Estimates for ideal, clean interfaces

{"compound": "Pd4Se(100)/Ir2Si(010)", "method": "surrogate r2SCAN+rVV10", "ideal work of separation [J/m²]": 3.8}
{"compound": "Pnma PtGe(101) on P42/mnm ZnF2(110)", "method": "surrogate r2SCAN+rVV10", "remark": "this method failed a lab check: work of separation", "ideal work of separation [J/m²]": 0.7}
{"compound": "Fd-3m TiW(100) [bcc (100)] on P63mc GaN(10-10)", "method": "surrogate r2SCAN+rVV10", "remark": "this method failed a lab check: work of separation", "ideal work of separation [J/m²]": 2.9}
{"compound": "Rh(001)–WSi2(110) (molybdenum disilicide structure) interface", "method": "surrogate r2SCAN+rVV10", "remark": "this method has passed no lab check, and failed one on pairs that react", "ideal work of separation [J/m²]": 5.3}